Surrogate-model predictions

compound  symmetry  case  theory  result
beta-Ga2O3  C2/m  Hf on Ga's site next to interstitial Co  estimated HSE06  binding energy (positive if they attract) (between neutral defects) -0.49 eV
4H-SiC  P63mc  Al on Si's site next to Cl on C's site  ML-predicted HSE06  binding energy (positive if they attract) (Fermi level at the valence band's top) 1.91 eV
diamond cubic Si  Fd-3m  (Sn_Si + Be_i) complex  ML-HSE06  binding energy (positive if they attract) (Sn_Si(0) + Be_i(+2) → Sn_Si–Be_i(+2)) 0.1 eV
corundum Al2O3  -  vacancy-mediated phosphorus diffusion on the oxygen sublattice, charge state +3  ML-estimated HSE06  migration barrier 2.79 eV